Surrogate-model predictions (not calculations):

At the ML-r2SCAN+U level, Ni3O12Pd4Sr (space group Im-3) shows a solar absorptance α_s (opaque) of 62.2 %.
According to ML-r2SCAN shifted to the HSE06 gap + spin-orbit coupling, AsEuMg2O6 (space group Cmc2_1) has a n(589 nm) of 1.79.